potassium iodide (100) (Fm-3m)/AlInN<sub>2</sub>(100) (Pmc2<sub>1</sub>) [wurtzite (11-20)] junction, lattice match 3 by ML-r²SCAN+rVV10 with HSE06 band edges -> valence offset (film less substrate) -1.16 eV
antimony trioxide (P2<sub>1</sub>/c, no. 14) by ML-r²SCAN+rVV10 -> predicted band gap 3.04 eV
amorphous Si58Se42 oxynitride with 38% N by ML-DFT-HSE06 (remark: a learned potential made the glass) -> predicted gap with tail states 3.31 eV
La<sub>4</sub>Ti<sub>3</sub>O<sub>12</sub>(0001) (R-3) grown on silicon disulfide (100) (Ibam) by ML-r²SCAN+rVV10 (remark: this method failed a lab check) -> work of separation 0.32 J/m²